Cmc21 BaZnF4(110) on P42/nmc HfO2(101)
functional: ML-r2SCAN+rVV10 with HSE06 band edges
valence offset (film less substrate): -1.11 eV

orthorhombic Na2PtO2 (001)/trigonal Ge2Sb2Te5 (0001) junction
functional: ML-r2SCAN+rVV10 with HSE06 band edges
valence offset (film less substrate): -0.33 eV

P63mc CdBr2(0001) [4H polytype] on R-3m NaInSe2(10-14)
functional: ML-r2SCAN+rVV10 with HSE06 band edges
valence offset (film less substrate): -2.33 eV

monoclinic SrBi2O4 (100)/NaCl-type LuN (100) junction
functional: ML-r2SCAN+rVV10 with HSE06 band edges
valence offset (film less substrate): -2.15 eV

cubic SnTe (110)/orthorhombic BaGeO3 (001) junction
functional: ML-r2SCAN+rVV10 with HSE06 band edges
valence offset (film less substrate): 4.00 eV

rhombohedral RbLuS2 (10-14)/tetragonal Cu2HgSiTe4 (110) junction
functional: ML-r2SCAN+rVV10 with HSE06 band edges
valence offset (film less substrate): -0.96 eV

trigonal Mg3Nb6O11 (0001)/rock-salt NiO (100) junction
functional: ML-r2SCAN+rVV10 with HSE06 band edges
valence offset (film less substrate): 2.09 eV

rhombohedral LiNbO3 (11-20)/cubic Li2Te (111) junction
functional: ML-r2SCAN+rVV10 with HSE06 band edges
valence offset (film less substrate): -3.68 eV